Surrogate-model predictions

{"compound": "4H-SiC", "system": "defect pair of Mg substituting for Si and Co at an interstitial site", "method": "ML-estimated HSE06 hybrid DFT", "remark": "shallow levels aren't counted", "donor level (0/+1) above E_v [eV]": 0.36}
{"compound": "2H-WSe2", "space_group": "P63/mmc", "system": "Re on W's site next to Si on Se's site", "method": "ML-HSE06 hybrid DFT", "remark": "shallow levels aren't counted", "acceptor level (-1/0) above E_v [eV]": 0.7}